These calculated values have been blurred a little, so none is exact.

Question: For Zn hopping between interstitial positions in HZO (HfZrO4) (Pc, monoclinic, ordered ferroelectric, neutral charge state), what is the diffusion barrier in the (0 1 0) plane (upper limit) in approximate r²SCAN? Answer: 2.36 eV.
The value we adopt for the approximate r²SCAN+rVV10 unrelaxed W_sep of the Ni(111)/PtSe2 monolayer contact is 1.26 J/m^2.
For reference, the approximate r²SCAN minimum energy found with respect to the nearest pair for charge +1 and defect–defect distance 5.08 Å for W_Mo-Cl_S in molybdenite (molybdenum disulfide) (P63/mmc, hexagonal) is -0.19 eV.
For chromium in nickel at 650 K, the lowest site segregation energy ΔE_seg at the approximate r²SCAN level of theory is about 0.07 eV.
We report the approximate HSE06 with spin–orbit coupling change in electron Schottky barrier height for P for Si in plane 5 (site 8, with 4 Si as neighbours) at a contact of amorphous Ti0.50Si0.50 on Si, wide sample 1 as -0.40 eV.
Next is a Σ13(510) CSL boundary in Mo with solute O placed interstitially at site no. 1, where approximate r²SCAN (Ansatz, on a learned potential's structure, mesh ang: 32) puts the segregation energy normalised per defect at -2.5 eV.
The CBO (Si relative to Si0.8125Ge0.1875) that approximate HSE06 with spin–orbit coupling assigns to the junction between Ge0.1875Si0.8125 and Si on a (110) Si0.8125Ge0.1875 substrate is -0.31 eV.
[approximate HSE06] The binding energy E_b for neutral pair from neutral constituents (isolated defects minus complex) for Zn_Cu-Na_Cu in cuprite (cuprous oxide) is -0.3 eV.
The ΔE (substituting for Ge in Si0.5Ge0.5 atomic layer 2, relative to the main interface site) that approximate r²SCAN assigns to Sb in place of Ge or Si at the interface of Si0.5Ge0.5 on Ge(001) (1.55×10¹⁴ per cm²) (remark: the alloy is an ordered stand-in) is 0.0 eV.
If approximate r²SCAN is used for Si_Zr-Hf_Zr in monoclinic zirconia, the resulting (0/−) defect level above the top of the valence band is about 3.71 eV.
At the approximate HSE06 with spin–orbit coupling level, the CBO (ZnS0.5625Te0.4375 relative to Al0.125Ga0.875As) for the junction between Ga0.875Al0.125As and ZnTe0.4375S0.5625 on a (110) GaAs substrate (remark: this method failed a lab check: barrier for electrons) is 0.62 eV.
Approximate HSE06 puts the barrier to long-range migration in three dimensions for Na migration by the interstitial mechanism in ZnS (F-43m, zinc-blende, charge +1) at about 1.69 eV.
The value we adopt for the approximate r²SCAN (Ansatz, on a learned potential's structure, mesh ang: 45) segregation energy normalised per defect of a Σ27(115) grain boundary in Cu with substitutional S at the loose site (2-fold supercell) is -0.87 eV.
The table lists the approximate r²SCAN (Ansatz, on a learned potential's structure, mesh ang: 32) segregation energy normalised per defect for the second configuration of the Cu Σ5(310) GB with interstitial C at site 2 as -0.40 eV.
In this work, the lowest site segregation energy ΔE_seg for Te in Ni at 800 K at the approximate r²SCAN level is about -0.92 eV.
The short answer is that the approximate r²SCAN segregation energy from bulk Si0.5Ge0.5 for interfacial Cl_i in Si0.5Ge0.5/Si(110) (1.19×10¹⁴ cm⁻²) (remark: the alloy is an ordered stand-in) is about 0.04 eV.
According to approximate HSE06 with spin–orbit coupling, the CBO (GaAs relative to GaAs0.4375P0.5625) for the junction between GaP0.5625As0.4375 and GaAs on a (001) GaAs substrate equals about -0.30 eV.
